Compound & Symmetry & Theory & Remark & Result \\
\hline
Ba$_{3}$Nb$_{3}$AlWO$_{16}$ & P$\bar{1}$ & ML-r²SCAN+U & without LO-TO splitting & top zone-centre optical mode 950 cm⁻¹ \\
BaHfWO$_{6}$ & Cmmm & ML-r²SCAN & - & ε(0) 28.3 \\